Predictions of a model fitted to DFT for real and hypothetical materials:

Pt$_{7}$Cu deposited on InP(100); ML-r2SCAN with HSE06 band edges (remark: this method failed a lab check); Schottky barrier height for electrons: 0.40 eV
AuZn on 6H-SiC(000-1); ML-r2SCAN with HSE06 band edges (remark: this method failed a lab check); Schottky barrier height for electrons: 2.40 eV
ZrCr2 on Ge(001); ML-r2SCAN with HSE06 band edges (remark: this method failed a lab check); Schottky barrier height for electrons: 0.45 eV
InBi deposited on ZnO(0001); ML-r2SCAN with HSE06 band edges (remark: this method failed a lab check); Schottky barrier height for electrons: -0.35 eV